Rough figures, taken from calculations and perturbed at random

approximate HSE06 hybrid DFT run on 4H-SiC (space group P63mc), S on C's site next to Si on C's site finished: (+/2+) double donor level above the valence band = 2.4 eV
approximate HSE06 hybrid DFT run on MgO (space group Fm-3m), B on Mg's site next to Sc on Mg's site finished: (+/2+) double donor level above the valence band = 5.24 eV
approximate HSE06 hybrid DFT run on bixbyite In2O3 (space group Ia-3), Zn on In's site next to interstitial H finished: (0/+) donor level above the valence band = 0.49 eV
approximate HSE06 hybrid DFT run on HfO2 (space group Pca21), Sc on Hf's site next to interstitial H finished: (0/+) donor level above the valence band = 1.1 eV